| Formula | Space group | Method | Bulk modulus [GPa] |
|---|---|---|---|
| LiCuAsO4 | P4_2/m | ML-r²SCAN+U | 72 |